Machine-learning estimates for materials that may not exist (not first-principles results):

Calculations on an amorphous SiO2/HfO2 gate stack with 75% V–25% Yb oxide dipole layer with ML-r2SCAN (remark: a learned potential made the glass; this method failed a lab check; the HfO2 is largely crystalline) yield a threshold shift of -0.154 V.

With ML-r2SCAN+rVV10, we obtain for C28H26Si2 (P-1) a predicted band gap of 2.46 eV.